Estimates for ideal, clean interfaces

When tetragonal NbP(001) deposited on cubic CdTe(100) is calculated with ML-estimated r2SCAN+rVV10 (remark: this method failed a lab check: work of separation), the ideal work of separation is 2.37 J m-2.
When cubic Mo(100) deposited on tetragonal CuGaSe₂(110) is calculated with ML-estimated r2SCAN+rVV10 (remark: this method failed a lab check: work of separation), the ideal work of separation is 2.61 J m-2.
When P6/mmm YB2(10-11) on Pm-3m MgAu(110) is calculated with ML-estimated r2SCAN+rVV10, the ideal work of separation is 2.1 J m-2.
When cubic ZnGa₂O₄(110) deposited on tetragonal Cu₂ZnSiTe₄(110) is calculated with ML-estimated r2SCAN+rVV10, the ideal work of separation is 0.95 J m-2.
When orthorhombic ZrO₂(110) deposited on tetragonal HfO₂(100) is calculated with ML-estimated r2SCAN+rVV10, the ideal work of separation is 3.38 J m-2.
We ran ML-estimated r2SCAN+rVV10 on cubic Al(111) deposited on tetragonal In(110) and found that its ideal work of separation is 1.15 J m-2.
When cubic SrHg(111) deposited on cubic ScF₃(110) is calculated with ML-estimated r2SCAN+rVV10 (remark: this method failed a lab check: work of separation), the ideal work of separation is 0.7 J m-2.
When hexagonal Tl(0001) deposited on cubic CdTe(111)B is calculated with ML-estimated r2SCAN+rVV10 (remark: this method failed a lab check: work of separation), the ideal work of separation is 0.65 J m-2.
We ran ML-estimated r2SCAN+rVV10 on rhombohedral LiPb(10-11) deposited on cubic Co(111) and found that its ideal work of separation is 2.15 J m-2.
When hexagonal YbSi₂(10-11) deposited on monoclinic HfO₂(10-1) is calculated with ML-estimated r2SCAN+rVV10 (remark: this method failed a lab check: work of separation), the ideal work of separation is 1.29 J m-2.
When orthorhombic Mo₂C(010) deposited on monoclinic Te₂O₅(001) is calculated with ML-estimated r2SCAN+rVV10 (remark: this method failed a lab check: work of separation), the ideal work of separation is 2.31 J m-2.
We ran ML-estimated r2SCAN+rVV10 on Pm-3m YbIn(110) on R-3m HgIn(11-20) and found that its ideal work of separation is 1.66 J m-2.
We ran ML-estimated r2SCAN+rVV10 on rhombohedral NaYS₂(10-14) deposited on orthorhombic LaGaO₃(100) and found that its ideal work of separation is 1.12 J m-2.
When Pm-3m Ti3AlC(111) on P63mc InN(10-10) is calculated with ML-estimated r2SCAN+rVV10 (remark: this method failed a lab check: work of separation), the ideal work of separation is 3.77 J m-2.
When cubic Cu(110) deposited on hexagonal Nb₅N₆(10-12) is calculated with ML-estimated r2SCAN+rVV10, the ideal work of separation is 2.48 J m-2.
When tetragonal TmOI(001) deposited on rhombohedral CdCN₂(11-20) is calculated with ML-estimated r2SCAN+rVV10, the ideal work of separation is 0.29 J m-2.
When Li(110) on B-ended W₂B(001) (CuAl2 structure) is calculated with ML-estimated r2SCAN+rVV10 (remark: this method has passed no lab check, and failed one on pairs that react), the ideal work of separation is 2.49 J m-2.
When Pnma Cr3C2(001) on R-3m NaInS2(10-14) is calculated with ML-estimated r2SCAN+rVV10 (remark: this method failed a lab check: work of separation), the ideal work of separation is 2.16 J m-2.
When Ni(111) on NbO(110) (niobium monoxide structure) is calculated with ML-estimated r2SCAN+rVV10 (remark: this method has passed no lab check, and failed one on pairs that react), the ideal work of separation is 3.33 J m-2.
When P-3m1 PdTe2(0001) on P63/mmc AuSn(10-11) is calculated with ML-estimated r2SCAN+rVV10, the ideal work of separation is 0.94 J m-2.
We ran ML-estimated r2SCAN+rVV10 on hexagonal Ta₃AlC₂(0001) deposited on orthorhombic OsP₂(010) (remark: this method failed a lab check: work of separation) and found that its ideal work of separation is 5.64 J m-2.
We ran ML-estimated r2SCAN+rVV10 on P4/mmm TiAlN2(001) [rock salt (100)] on Cmcm BaZnOS(010) (remark: this method failed a lab check: work of separation) and found that its ideal work of separation is 0.9 J m-2.
We ran ML-estimated r2SCAN+rVV10 on cubic LaSn₃(100) deposited on tetragonal SnO(001) (remark: this method failed a lab check: work of separation) and found that its ideal work of separation is 0.73 J m-2.
When cubic Nb(110) deposited on cubic Nb₃Al₂C(100) is calculated with ML-estimated r2SCAN+rVV10, the ideal work of separation is 4.18 J m-2.